Estimates from a network trained on simulations for real and hypothetical materials (not calculations).

Task: estimate the ML-r2SCAN result for the (101̄) face of CsHgBr₂F [No. 11].
Answer: ionization energy 6.48 eV

Q: What does ML-r²SCAN+D4 give for the (0001) face of Na₃Y₃PaS₈ [No. 166]?
A: The ionization energy is 1.97 eV.

Task: estimate the ML-r2SCAN result for the (001) surface of Na2RbGdCl6 [P21].
Answer: ionization energy 7.05 eV

Task: estimate the ML-r2SCAN result for the (10-2) surface of C13H9N2O3ReS [P-1].
Answer: ionization energy 5.42 eV

Q: What does ML-r²SCAN+rVV10 give for the (110) face of KBiO₂ [No. 63]?
A: The ionization energy is 3.93 eV.

Q: What does ML-r2SCAN give for the (1-12) surface of DyBO3 [P-1] (remark: 4f levels left out)?
A: The ionization energy is 6.45 eV.

Task: estimate the ML-r²SCAN+rVV10 result for the (112̄) face of LiYCd₂Te₄ [No. 164].
Answer: ionization energy 5.29 eV

Q: What does ML-r²SCAN+D4 give for the (113) face of Ba₄Sr₄BeNi₃O₁₂ [No. 14]?
A: The ionization energy is 3.08 eV.